Estimates for ideal, clean interfaces

Formula & Theory & Remark & Ideal work of separation (W_sep) [J m-2] \\
\hline
Rh(001)/Ta-ended Ta2N(0001) & ML-r2SCAN+rVV10 & this method has passed no lab check, and failed one on pairs that react & 7.03 \\